{"formula": "hexagonal La(0001) on RhSi(110)", "xc": "ML-r2SCAN+rVV10", "shortest nearest-neighbor distance across the interface [Å]": 2.78}
{"formula": "PtCoO2(0001) on MgAl2O4(100)", "xc": "ML-r2SCAN+rVV10", "shortest nearest-neighbor distance across the interface [Å]": 1.99}